Formula  Symmetry  System  Method  Remark  Result
aluminum rhodium molybdenum oxide (AlRhMoO6)  P42nm  -  ML-hybrid DFT (HSE06)  -  ε∞ 7.14
CsFeSe2  C2/c  (010) surface  ML-DFT (r2SCAN)  -  ionization potential 4.19 eV
Zr5TaCu4Sn3  R3m  -  ML-DFT (r2SCAN)  -  bulk modulus B 127 GPa
iron boride (FeB2)  P6/mmm  one boron and one iron atom with their lattice sites swapped, charge: 0  ML-DFT (r2SCAN)  -  site-exchange energy for two neighboring atoms 4.50 eV
amorphous In2O3-Y2O3-ZrO2 (30.2 mol% In2O3 and 24.8 mol% Y2O3, balance ZrO2)  -  -  ML-r2SCAN+rVV10  a learned potential made the glass  formation energy E_f -3.04 eV per atom
V-Ba compound V2Ba3  P4/m  -  ML-DFT (r2SCAN)  -  Drude plasma frequency 1.54 eV
Mg2Zn8SiRh4Au4  Pm  -  ML-DFT (r2SCAN)  -  E_f -0.40 eV per atom
zinc bromide (ZnBr2)  R-3m  -  ML-r2SCAN+rVV10  -  bulk modulus B 25.3 GPa
monolayer PdSe2 on Al(110)  -  -  ML-r2SCAN+rVV10 with HSE06 band edges  this method failed a lab check  n-SBH 0.87 eV
orthorhombic Zn2PN3(100) with a rhombohedral Al2O3(01-12) overlayer  -  -  ML-r2SCAN+rVV10 with HSE06 band edges  -  VBO (Al2O3 relative to Zn2PN3) -1.53 eV
In-Fe-Ag-Sn compound In4Fe6Ag11Sn10  I4mm  -  ML-DFT-PBEsol  -  room-temperature resistivity 48 μΩ-cm
Pb2As2Se6  P21/c  -  ML-HSE06 with spin-orbit coupling where it matters, averaged at 300 K, over all directions  -  HSE06 mean hole effective mass mh* 0.90 m_e
LaGa2/BAs(001) Schottky contact  -  -  ML-r2SCAN with HSE06 band edges  this method failed a lab check  n-SBH 1.14 eV
amorphous In25S8Sn67  -  -  ML-DFT (r2SCAN)  a learned potential made the glass  static relative permittivity 29.3
hexagonal Ti2AlC(0001)/rhombohedral Y6WO12(10-11) interface  -  -  ML-r2SCAN+rVV10 with HSE06 band edges  this method failed a lab check  n-SBH 0.28 eV
hafnium boride (Hf3B)  P-3m1  (0001) face  ML-DFT (r2SCAN)  -  E_vac − EF 4.47 eV